Crystal, Symmetry, System, Functional, Remark, Result
"W₃Ti electrode on ZrO₂, with 7 interfacial O atoms per nm²", -, -, ML-r²SCAN, a learned potential made the glass, work of adhesion Wad for rigid separation 3.3 J m⁻²
LaHfO₂(AsO₄), P2₁/c, -, ML-HSE06, -, ε∞ 3.6
LiZrSi₂Ge₃P, I4̄, -, ML-r²SCAN+rVV10, -, formation energy per atom -0.3 eV per atom
Mg2C, Fm-3m, Cr on Mg's site, ML-DD-RSH-CAM, further charges may be stable, E(−/0) - E_VBM 1.3 eV
SrN₆(113) [Fddd]/MgO(100) [Fm3̄m], -, -, ML-r²SCAN+rVV10 with HSE06 band edges, -, band offset VBM(SrN₆) − VBM(MgO) -0.2 eV
Ti₃Pd₅/6H-SiC(0001) stack, -, -, ML-r²SCAN with HSE06 band edges, this method failed a lab check, Schottky barrier to the conduction band 1.2 eV
amorphous Nd2O3 on Ge7Sn, -, -, ML-r²SCAN with hybrid band edges, a learned potential made the glass; this method failed a lab check; 4f levels left out, band offset CBM(Nd₂O₃) − CBM(Ge₇Sn) 2.8 eV
TiGe₃N₅, R3m, -, ML-PBEsol, -, electron-phonon resistivity at 300 K 35 μΩ-cm
BaTi3GeRuPbO12, P21, -, ML-r²SCAN, -, electron effective mass m* 7 m0
Be₅Te₄Se(011̄8) surface, R3m, from the bulk band edges, ML-r²SCAN+rVV10, -, E_vac − E_VBM 5.3 eV
YIn₇O₁₂, R3̄, -, ML-PBE0, without LO-TO splitting, highest phonon wavenumber at q = 0 (without LO–TO splitting) 644 cm⁻¹
C₁₄H₁₈Cl₂B₂, C2, -, ML-r²SCAN+rVV10, -, electron effective mass m* 4 m0